- BeAs2 (C2/c, no. 15), (Be_As + As_Be) defect complex, charge: 0: ML-DFT-r2SCAN energy required to interchange two atoms on nearby lattice sites 2.70 eV
- FeAsP (Pmn21, no. 31), (Fe_As + As_Fe) defect complex, charge: 0: ML-DFT-r2SCAN energy required to interchange two atoms on nearby lattice sites 3.99 eV
- Sn2TaO6 (P-3, no. 147), (Ta_Sn + Sn_Ta) defect complex, charge: 0: ML-DFT-r2SCAN energy required to interchange two atoms on nearby lattice sites 0.32 eV
- ordered HfTe0.5S1.5 (P-3m1, no. 164), (S_Te + Te_S) defect complex, charge: 0: ML-DFT-r2SCAN energy required to interchange two atoms on nearby lattice sites 0.04 eV
- Ba3Au2 (R-3), Au and Ba on each other's sites, charge: 0: ML-DFT-r2SCAN energy required to interchange two atoms on nearby lattice sites 2.03 eV
- CuNiMnTe3 (P21/m, no. 11), (Mn_Cu + Cu_Mn) defect complex, charge: 0: ML-r2SCAN+rVV10 energy required to interchange two atoms on nearby lattice sites 0.47 eV
- Nb2CGa (P63/mmc, no. 194), (C_Ga + Ga_C) defect complex, charge: 0: ML-DFT-r2SCAN energy required to interchange two atoms on nearby lattice sites 5.02 eV
- Sr2InBi3P (I4/mmm, no. 139), (In_Sr + Sr_In) defect complex, charge: 0: ML-r2SCAN+rVV10 energy required to interchange two atoms on nearby lattice sites 1.49 eV
- Ti2FeCoSi (R3m, no. 160), (Si_Ti + Ti_Si) defect complex, charge: 0: ML-DFT-r2SCAN energy required to interchange two atoms on nearby lattice sites 1.73 eV
- Al3Zn3GaAs6N4 (P-1, no. 2), (Al_Ga + Ga_Al) defect complex, charge: 0: ML-DFT-r2SCAN energy required to interchange two atoms on nearby lattice sites 0.39 eV
- CaMg4 (I4/m, no. 87), (Mg_Ca + Ca_Mg) defect complex, charge: 0: ML-DFT-r2SCAN energy required to interchange two atoms on nearby lattice sites 0.52 eV
- Se5Cu4Si4 (I4/m, no. 87), (Cu_Si + Si_Cu) defect complex, charge: 0: ML-DFT-r2SCAN energy required to interchange two atoms on nearby lattice sites 1.63 eV